Properties predicted by machine learning for possibly hypothetical materials (not first-principles results).

According to ML-DFT-r2SCAN, the (11-21) facet of HgPtEr (P-62m, #189) has a surface energy γ of 1.1 J/m².
According to an ML model of the study of a defect (r²SCAN, against HSE06's band edges), a H interstitial defect (H_i) in MgSe (F-43m, #216) (remark: further charges may be stable) has a ΔE_f of the defect at midgap under optimal growth conditions for its formation of 2.0 eV.
According to ML-r²SCAN+rVV10, YAgNa2At6 (R3, #146) has an electron effective mass of 0.5 m_0.
According to ML-DFT-r2SCAN, aluminum in gold at 650 K has a free energy of grain boundary segregation of -0.3 eV.
At the ML-r²SCAN+rVV10 level, R-3m LiRhO2(10-14) on I41/amd TaBO4(100) (remark: this method failed a lab check) shows a work of separation (WoS) of 1.5 J/m².
According to ML-r²SCAN+rVV10, SnS2 monolayer/Au(111) has an unrelaxed work of adhesion of 0.6 J/m².
According to ML-DFT-r2SCAN, Mo6CuS8 (R-3, #148) has an estimated bandgap of 0.0 eV.
At the ML-r²SCAN+rVV10 with HSE06 band edges level, monolayer PdSe2 on ZrC(100) (remark: this method failed a lab check) shows a Schottky barrier Φ_n of 0.9 eV.
At the ML-r²SCAN+rVV10 with HSE06 band edges level, F-43m CdTe(110) on R-3m LiRhO2(10-14) shows a hole barrier from CdTe into LiRhO2 of 0.3 eV.
According to ML-r²SCAN+rVV10, R-3m Bi3Se4(0001) on Im-3m W(111), fit 3 (remark: this method failed a lab check) has a work of separation (WoS) of 2.9 J/m².
At the ML-DFT-HSE06 level, BeGa2As2Te (Immm) shows an estimated bandgap of 1.4 eV.
According to ML-r²SCAN+D4, a neutral Te vacancy in IrTe4 (P21/c) (Te-rich) has a defect formation enthalpy ΔH_f of 1.1 eV.
According to an ML model of a learned potential, amorphous Ge23Ga11Te66 has a mass density of 5.3 g/cm^3.
According to ML-r²SCAN+rVV10, amorphous 80GeO2–12TeO2–8HfO2 (mol%) (remark: a learned potential made the glass) has an elastic modulus (E) of 51 GPa.
At the ML-DFT-r2SCAN level, Nb2Ra2Ba2O9 (C2, #5) shows a hole effective mass of 4 m_0.
At the ML-r²SCAN with HSE06 band edges level, a H interstitial defect (H_i) in InYO3 (P63cm, #185) (growth conditions giving the lowest defect formation energy) (remark: further charges may be stable) shows an E_form (E_F at midgap) of 0.1 eV.